# Values estimated by a neural network for possibly hypothetical materials (not calculations)

When Pd(111) in contact with ZnWO₄(010) is calculated with ML-r²SCAN+rVV10 (remark: this method failed a lab check), the work of separation is 0.99 J/m².
When the InP–In₀.₂₅Al₀.₆₈₇₅Ga₀.₀₆₂₅As heterointerface, (001) orientation, at the in-plane lattice constant of GaAs is calculated with ML-HSE06 + SOC (remark: this method failed a lab check), the valence band offset of InP with respect to In₀.₂₅Al₀.₆₈₇₅Ga₀.₀₆₂₅As is -0.04 eV.
We ran ML-r²SCAN on SrSi (space group Cmcm) and found that its mean linear CTE at 300 K is 13.7 ×10⁻⁶ K⁻¹.
When a (001)-oriented PdAg₂ surface (space group I4/mmm) is calculated with ML-r²SCAN+rVV10, the WF is 4.44 eV.
We ran ML-r²SCAN+U on CaCrF₆ (space group Fm3̄m) and found that its compression modulus is 69 GPa.
When a (001)-oriented BaAl₂Sn₂ surface (space group Pnma) is calculated with ML-r²SCAN, the WF is 3.51 eV.
When a (101̄)-oriented VMnAs₂ surface (space group P2₁/m) is calculated with ML-r²SCAN, the WF is 4.77 eV.
We ran ML-r²SCAN on Ba₄As₂O₉ (space group P3̄c1) and found that its high-frequency dielectric constant ε∞ is 3.64.
We ran ML-r²SCAN on a (110)-oriented SrMg₂F₆ surface (space group P4₂/mnm) and found that its ionization energy is 8.48 eV.
We ran ML-r²SCAN on K₂AgErF₆ (space group Fm3̄m) and found that its electron effective mass is 0.56 m_0.
When a (116)-oriented Fe₄Ag₅ surface (space group I4/mmm) is calculated with ML-RPBE, the DFT-RPBE adsorption energy E_ads of S is -1.67 eV.
When the In₀.₃₇₅Ga₀.₆₂₅As₀.₈₇₅Sb₀.₁₂₅–Al₀.₈₇₅Ga₀.₁₂₅As₀.₈₇₅P₀.₁₂₅ heterointerface, (001) orientation, at the in-plane lattice constant of InP is calculated with ML-HSE06 + SOC (remark: this method failed a lab check), the conduction band offset of Al₀.₈₇₅Ga₀.₁₂₅As₀.₈₇₅P₀.₁₂₅ with respect to In₀.₃₇₅Ga₀.₆₂₅As₀.₈₇₅Sb₀.₁₂₅ is 0.55 eV.
We ran ML-r²SCAN on a (110)-oriented Zr₄Ta₄Ti₄MoRh₂ surface (space group Pnnm) and found that its WF is 3.67 eV.
We ran ML-r²SCAN+U on SrMnF₅ (space group C2/c) (remark: without LO-TO splitting) and found that its maximum zone-center phonon frequency (no LO-TO splitting) is 614 1/cm.
We ran ML-HSE06 + SOC on the Ga₀.₁₂₅Al₀.₈₇₅As–GaP₀.₅₆₂₅As₀.₄₃₇₅ heterointerface, (001) orientation, at the in-plane lattice constant of GaAs (remark: this method failed a lab check) and found that its valence band offset of Al₀.₈₇₅Ga₀.₁₂₅As with respect to GaAs₀.₄₃₇₅P₀.₅₆₂₅ is -0.35 eV.
When Ag₂MoO₄(110) (Fd3̄m) with a Cs(111) (Im3̄m) overlayer is calculated with ML-r²SCAN+rVV10 with HSE06 band edges (remark: this method failed a lab check), the n-type Schottky barrier height is 1.01 eV.